B2Na2O7U [C2/c] by ML-r2SCAN shifted to the HSE06 gap => photovoltaic efficiency limit of a 0.5 μm film from direct optical transitions 0.0 %
Cu3F14K2Zn [C2/c] by ML-r2SCAN shifted to the HSE06 gap => photovoltaic efficiency limit of a 0.5 μm film from direct optical transitions 22.4 %
BaCd3Cl8 [Pnma] by ML-r2SCAN+rVV10 shifted to the HSE06 gap => photovoltaic efficiency limit of a 0.5 μm film from direct optical transitions 0.0 %
K2Li2O4Ti [C2/m] by ML-r2SCAN shifted to the HSE06 gap => photovoltaic efficiency limit of a 0.5 μm film from direct optical transitions 0.1 %
Li2OSe2Sn [C2/m] by ML-r2SCAN+rVV10 shifted to the HSE06 gap => photovoltaic efficiency limit of a 0.5 μm film from direct optical transitions 14.5 %
LiO4PRb2 [P-1] by ML-r2SCAN shifted to the HSE06 gap => photovoltaic efficiency limit of a 0.5 μm film from direct optical transitions 0.0 %
RbICl4 [Fddd] by ML-r2SCAN+rVV10 shifted to the HSE06 gap => photovoltaic efficiency limit of a 0.5 μm film from direct optical transitions 1.1 %
BaS5Sr4 [I4/mmm] by ML-r2SCAN shifted to the HSE06 gap+SOC => photovoltaic efficiency limit of a 0.5 μm film from direct optical transitions 1.7 %
NaBiS2 [R-3m] by ML-r2SCAN shifted to the HSE06 gap+SOC => photovoltaic efficiency limit of a 0.5 μm film from direct optical transitions 21.9 %
CrIn6Ga3Se5S6 [Pm] by ML-r2SCAN+rVV10 shifted to the HSE06 gap => photovoltaic efficiency limit of a 0.5 μm film from direct optical transitions 22.5 %
PbBi6O4(AsO4)4 [P-1] by ML-r2SCAN shifted to the HSE06 gap => photovoltaic efficiency limit of a 0.5 μm film from direct optical transitions 0.0 %
Be3TeSe2 [Cmc21] by ML-r2SCAN+rVV10 shifted to the HSE06 gap => photovoltaic efficiency limit of a 0.5 μm film from direct optical transitions 0.0 %
Br3ClY [C2/m] by ML-r2SCAN+rVV10 shifted to the HSE06 gap => photovoltaic efficiency limit of a 0.5 μm film from direct optical transitions 1.3 %
BiSe3Y [Pnma] by ML-r2SCAN shifted to the HSE06 gap+SOC => photovoltaic efficiency limit of a 0.5 μm film from direct optical transitions 26.9 %
K2LiF3 [C2/m] by ML-r2SCAN shifted to the HSE06 gap => photovoltaic efficiency limit of a 0.5 μm film from direct optical transitions 0.0 %
In2NaNb3Se3Te3 [P63mc] by ML-r2SCAN shifted to the HSE06 gap => photovoltaic efficiency limit of a 0.5 μm film from direct optical transitions 12.9 %